These calculated values have been blurred a little, so none is exact

- La2O3 [P-3m1], Ga migration by the interstitial mechanism, hexagonal, charge +1: approximate r²SCAN 2D migration barrier in the (0 0 1) plane 1.42 eV
- zincblende BAs, interstitial sodium diffusion, q = +1: approximate r²SCAN energy barrier for three-dimensional migration 1.9 eV
- wurtzite BeO, interstitial indium diffusion, q = +3: approximate r²SCAN (remark: In r2SCAN a form with the displaced host atom further from the guest, or the host further rearranged, lies up to 0.2 eV below the lowest compact form) 2D migration barrier in the (0 0 1) plane 2.4 eV
- rutile GeO₂, migration of the La(Ge)–V(Ge) pair, q = -5: approximate r²SCAN Em along [0 0 1] 2.97 eV
- rhombohedral AlLaO₃, interstitial gallium diffusion, q = +3: approximate r²SCAN Em along [1 2 1̄] 0.65 eV
- θ-Al₂O₃, interstitial beryllium diffusion, q = +2: approximate r²SCAN Em along [0 1 0] 0.07 eV
- Si3N4 [P63/m], H migration by the interstitial mechanism, β-phase, charge +1: approximate r²SCAN Em along [0 0 1] 0.85 eV
- zincblende GaP, interstitial titanium diffusion, q = +1, unpaired electrons: 3: approximate r²SCAN energy barrier for three-dimensional migration 2.08 eV